Formula & Symmetry & System & Functional & Remark & Result \\
\hline
Cu72SnSi23 & P-6m2 & Cu and Sn on each other's sites, charge: 0 & ML-DFT-r2SCAN & - & energy cost of swapping two nearby atoms 0.35 eV \\
Fm-3m CaO(100) on I-42d NaGaSe2(101) & - & - & ML-r2SCAN+rVV10 with HSE06 band edges & - & valence band offset E$_{v}$(film) − E$_{v}$(substrate) -0.70 eV \\
VCoSi/CdZnTe$_{2}$(001) interface & - & - & ML-r2SCAN with HSE06 band edges & this method failed a lab check & n-type SBH 0.86 eV \\
SeTeZn$_{2}$ & P$\bar{4}$m2 & point defect As$_\text{Se}$ & ML-r2SCAN+rVV10 with HSE06 band edges & further charges may be stable & (0/-) CTL above the VBM 0.20 eV \\